ML-DFT (r2SCAN) gives CoBa2 (No. 62) a phonon-limited resistivity at 300 K of 132 μΩ cm.